V (Im-3m, cubic), Pd at infinite dilution
functional: ML-DFT (r2SCAN)
dissolution energy from the elemental solute: -1.01 eV

InAlAs2(001)/ZrZn2 interface
functional: ML-DFT (r2SCAN)
specific interface energy γi: 0.14 J m-2

YCdO2I (P4mm, tetragonal)
functional: ML-r²SCAN+D4
G: 24.3 GPa

a-Ge18Sb22Se33Te27
functional: ML-r²SCAN with HSE06's shift
remark: a learned potential made the glass; this method failed a lab check
predicted Tauc-plot optical bandgap: 0.96 eV